{"compound": "tetragonal Ba2MgAl3Zn3Cd", "space_group": "I-4m2", "method": "ML-r2SCAN meta-GGA", "resistivity–mean free path product (ρλ) [×10⁻¹⁶ Ω m²]": 16}